Neural-network predictions for real and hypothetical materials (not simulated directly)

When AsNS₃ (R3̄m, #166) is calculated with ML-r²SCAN+rVV10, quasi-harmonic to first order, the r²SCAN orientation-averaged coefficient of linear thermal expansion at 300 K is 24.1 10⁻⁶/K.

We ran ML-r²SCAN, quasi-harmonic to first order on Ga₄Ni₃Zn₉Zr₆ (Pmm2, #25) and found that its r²SCAN orientation-averaged coefficient of linear thermal expansion at 300 K is 11.8 10⁻⁶/K.

When Al₃BP₄ (P4̄3m, #215) is calculated with ML-DFT-r2SCAN, the direction-averaged coefficient of linear thermal expansion (CLTE) at 300 K is 3.7 10⁻⁶/K.

When Ba₂Be₃Cd₂O₁₃Pd₃ (P1, #1) is calculated with ML-r²SCAN, quasi-harmonic to first order, the r²SCAN orientation-averaged coefficient of linear thermal expansion at 300 K is 7.8 10⁻⁶/K.

We ran ML-r²SCAN, quasi-harmonic to first order on Ca₃CrN₃ (Cmcm, #63) and found that its r²SCAN orientation-averaged coefficient of linear thermal expansion at 300 K is 11.0 10⁻⁶/K.

We ran ML-r²SCAN, quasi-harmonic to first order on Cu₂MnO₄ (I4₁/a, #88) and found that its r²SCAN orientation-averaged coefficient of linear thermal expansion at 300 K is 8.0 10⁻⁶/K.

We ran ML-r²SCAN+rVV10 on BaLa3As3S (P42/mcm) and found that its direction-averaged coefficient of linear thermal expansion (CLTE) at 300 K is 10.5 10⁻⁶/K.

We ran ML-r²SCAN, quasi-harmonic to first order on AlLu₃N (Pm3̄m, #221) and found that its r²SCAN orientation-averaged coefficient of linear thermal expansion at 300 K is 8.3 10⁻⁶/K.

We ran ML-r²SCAN, quasi-harmonic to first order on Ir₉Mg₂₆Si₂₁Sr₆Y (Pmmm, #47) and found that its r²SCAN orientation-averaged coefficient of linear thermal expansion at 300 K is 11.5 10⁻⁶/K.

When SmHf5ZnSn4 (P-62m) is calculated with ML-r²SCAN+rVV10, quasi-harmonic to first order, the r²SCAN orientation-averaged coefficient of linear thermal expansion at 300 K is 8.9 10⁻⁶/K.

When AgTe₂Y (I4̄2d, #122) is calculated with ML-r²SCAN, quasi-harmonic to first order, the r²SCAN orientation-averaged coefficient of linear thermal expansion at 300 K is 5.6 10⁻⁶/K.

When HfTa₂ (P3̄m1, #164) is calculated with ML-r²SCAN, quasi-harmonic to first order, the r²SCAN orientation-averaged coefficient of linear thermal expansion at 300 K is 6.6 10⁻⁶/K.

When BeCaLu₄O₈ (P1, #1) is calculated with ML-r²SCAN, quasi-harmonic to first order, the r²SCAN orientation-averaged coefficient of linear thermal expansion at 300 K is 7.2 10⁻⁶/K.

When Ge₂LaW₂ (I4/mmm, #139) is calculated with ML-DFT-r2SCAN, the direction-averaged coefficient of linear thermal expansion (CLTE) at 300 K is 7.7 10⁻⁶/K.

We ran ML-r²SCAN, quasi-harmonic to first order on AlCuNiSc (F4̄3m, #216) and found that its r²SCAN orientation-averaged coefficient of linear thermal expansion at 300 K is 13.9 10⁻⁶/K.

We ran ML-r²SCAN, quasi-harmonic to first order on tungsten telluride (WTe₂) (P6̄m2, #187) and found that its r²SCAN orientation-averaged coefficient of linear thermal expansion at 300 K is 8.8 10⁻⁶/K.